GdSnZn [#194] was studied in ML-r²SCAN, where its shear modulus equals 49 GPa.
Within ML-r²SCAN+rVV10 with HSE06 band edges, cubic RbBr(110)/orthorhombic InS(100) is found to have a valence offset (film less substrate) of -0.41 eV.
Within ML-r²SCAN+rVV10, bilayer LuBrCl (remark: this method failed a lab check) is found to have a work of separation of 0.196 J/m².
Within ML-r²SCAN, Cu₆Ge₂PtSr₃V₃ [#160] is found to have a formation energy of -0.26 eV per atom.
A Cl-for-Se substitution (Cl_Se) in Gd₂O₂Se (gadolinium oxyselenide) [#15] was studied in ML-DD-RSH-CAM (remark: further charges may be stable), where its transition level above valence band (+1/0) equals 3.70 eV.
monolayer α-In2Se3 (tetrahedral In down) on Ru(10-11) was studied in ML-r²SCAN+rVV10, where its unrelaxed work of separation equals 4.20 J/m².
CuF₆Na₃ [#14] was studied in ML-r²SCAN, where its shear modulus equals 26.9 GPa.
Within ML-r²SCAN+rVV10, Ga₁₂I₄Te₃V₉ [#62] is found to have a bulk modulus of 43.8 GPa.
Within ML-r²SCAN, VRh₃/BP(001) is found to have an interface energy of 1.08 J/m².
PtAl₂/c-BN(110) was studied in ML-r²SCAN, where its interface energy equals 3.51 J/m².
Within ML-r²SCAN, the HfO₂–largely disordered MgAu interface, with 7 O/nm² at the interface (remark: a learned potential made the glass; this method failed a lab check) is found to have an effective work function of 4.38 eV.
Within ML-RPBE, a (20-1)-oriented surface of Al₁₂PdPt₃Y₈ [#8] is found to have an adsorption energy of H by RPBE of -0.55 eV.
Within ML-r²SCAN+rVV10 with HSE06 band edges, the TaN(100)–single-layer WSSe (S side down) interface (remark: this method failed a lab check) is found to have an electron barrier of 0.42 eV.
Within ML-r²SCAN+rVV10, amorphous Si₀.₆₃Sr₀.₃₁Al₀.₀₆O₀.₃₄₂N₀.₈₇₉ (remark: a learned potential made the glass) is found to have a Young's modulus of 122 GPa.
BaCa₂PtRb [#123] was studied in ML-r²SCAN, where its plasma frequency equals 2.76 eV.
Within an ML model of the study of a defect (r²SCAN, against HSE06's band edges), a Hg-for-Zn substitution (Hg_Zn) in S₂SeZn₃ [#9] (remark: further charges may be stable) is found to have a defect's formation energy in mid-gap, under the growth that favours it of 0.36 eV.